Predictions of a model fitted to DFT for materials that may not exist

According to ML-r²SCAN+rVV10, CuTa$_2$S$_4$ in P6$_3$/mmc has a G of 46 GPa. According to ML-DFT (r2SCAN), a (100)-oriented surface of SrCuH$_6$C$_3$N$_6$ in P2$_1$ has a γ$_{surf}$ of 0.2 J m-2. At the ML-r²SCAN with HSE06 band edges level, Cu on Ca's site in CaMg3(CO3)4 in R32 (remark: further charges may be stable) shows a (0/-) level relative to the valence band maximum of 3.5 eV. At the ML-DFT (r2SCAN) level, a dilute Ga solute in Ru in P63/mmc shows a solution enthalpy referenced to the pure solute element of -0.1 eV. According to ML-DFT (r2SCAN), a dilute Ga solute in Pd in Fm-3m has a solution enthalpy referenced to the pure solute element of -2.0 eV. According to ML-hybrid DFT (HSE06), Ge$_{42}$S$_{37}$Si$_{21}$ glass (remark: a learned potential made the glass) has an estimated E$_{gap}$ (excl. tail states) of 1.9 eV. At the ML-r²SCAN+rVV10 level, a (110)-oriented surface of Ga$_2$AuS$_4$ in I4/m shows a γ$_{surf}$ of 0.3 J m-2. According to ML-DD-RSH-CAM, Cr replacing In (CrIn) in ordered In$_{0.875}$Ga$_{0.125}$P in F$\bar{4}$3m (remark: further charges may be stable) has a (+/0) level relative to the valence band maximum of 0.1 eV. At the ML-DFT (r2SCAN) level, ZrY on an a-Al$_2$O$_3$ substrate (remark: a learned potential made the glass; this method failed a lab check) shows an effective gate work function φ$_m$,eff of 3.4 eV. According to ML-DFT (r2SCAN), Ca3Ga3Si2 in Cmcm has an estimated electronic band gap of 0.0 eV. At the ML-r²SCAN+rVV10 level, Ge$_{40}$Hf$_6$Te$_{54}$ glass (remark: a learned potential made the glass) shows a density of 5.7 g cm⁻³. According to ML-HSE06 + SOC, the AlAs–GaSb$_{0.375}$As$_{0.625}$ heterointerface grown on GaP(110) (remark: this method failed a lab check) has a band offset CBM(GaAs$_{0.625}$Sb$_{0.375}$) − CBM(AlAs) of 0.2 eV. According to ML-r²SCAN+rVV10, the neutral S vacancy (VS) in Ca$_3$Y$_2$S$_6$ in C2/m (S-rich chemical potentials) has a formation energy E$_f$ of 5.1 eV. According to ML-hybrid DFT (HSE06), MgZn$_2$Te$_3$ in Imm2 has an ε$_∞$ of 6.4. According to ML-DFT (r2SCAN), the (112) surface of SrCu6Sn2 in P4/mmm has an electron work function of 4.1 eV. According to ML-DFT (r2SCAN), RbAg$_2$AsO$_4$ in I$\bar{4}$2m has a hole eff. mass of 1.3 mₑ. At the ML-DFT (r2SCAN) level, a (0001)-oriented surface of BaYBO$_4$ in R$\bar{3}$m shows an E$_{vac}$ − E$_{VBM}$ of 3.6 eV. At the ML-r²SCAN+rVV10 with HSE06 band edges level, W(110)/rutile-type SnO$_2$(110) shows a φ$_{Bn}$ of -0.4 eV. At the ML-DFT (r2SCAN) level, ScRhCu$_2$ in Pma2 shows a G of 49 GPa. According to ML-r²SCAN with HSE06's shift, Ge$_{50}$S$_{29}$Te$_{21}$ glass (remark: a learned potential made the glass; this method failed a lab check) has an estimated E$_g$ (Tauc) of 0.6 eV. According to ML-DFT (r2SCAN), a (311)-oriented surface of Ra$_2$CdNpO$_6$ in Fm$\bar{3}$m (from the bulk band edges) has an E$_{vac}$ − E$_{VBM}$ of 4.4 eV. According to ML-DFT (r2SCAN), PtAu$_3$In$_2$ in C2/m has a G of 25 GPa. At the ML-DFT (r2SCAN) level, a (110)-oriented surface of SrCl$_2$ in P4$_2$/mnm shows an E$_{vac}$ − E$_{VBM}$ of 7.5 eV. At the ML-DFT (PBEsol) level, a (103)-oriented surface of Sc$_2$PdAs$_3$ in P$\bar{4}$m2 shows an electron work function of 4.4 eV. At the ML-r²SCAN+rVV10 level, TiN(001)/calcium hexaboride-type YB$_6$(111) (remark: this method failed a lab check) shows a work of separation of 1.3 J m-2. According to ML-r²SCAN+rVV10 with HSE06 band edges, a Cr$_2$AlC(0001) contact on CuBS$_2$(103) (remark: this method failed a lab check) has a φ$_{Bn}$ of 1.4 eV. According to ML-r²SCAN+rVV10 with HSE06 band edges, Zn(0001) on HfSiO4(101) (zircon structure) has a φ$_{Bn}$ of 3.3 eV. At the ML-r²SCAN+rVV10 level, As$_{10}$Sb$_{13}$Te$_{77}$ glass (remark: a learned potential made the glass) shows an elastic modulus (E) of 20 GPa. At the ML-DFT (r2SCAN) level, YAsO$_4$ in P2$_1$/c shows an ε$_{elec}$ from r2SCAN of 3.5. According to ML-hybrid DFT (HSE06), Sr$_3$Sc$_2$O$_5$Se in P4/mmm has an estimated electronic band gap of 4.0 eV. According to ML-hybrid DFT (HSE06), TlAu$_7$In$_3$IrTa$_4$O$_{28}$ in P1 has an estimated electronic band gap of 1.3 eV. At the ML-r²SCAN+U+rVV10 level, Cs$_3$Gd$_4$MnAg$_2$As$_2$Br$_{13}$ in R3 shows an estimated electronic band gap of 1.6 eV.